Values estimated by a neural network for materials that may not exist (not simulated directly):

Formula	Symmetry	Theory	Result
tetragonal CrNb4C4 (210) surface	I4/m	ML-RPBE	adsorption energy of atomic hydrogen at the GGA-RPBE level -0.5 eV
rhombohedral ordered GaTe0.5Se0.5 (11-23) surface	R3m	an ML model of the study of adsorption in HSE06 (starting from r2SCAN's structures)	E_ads of CH3 (HSE06) 1.0 eV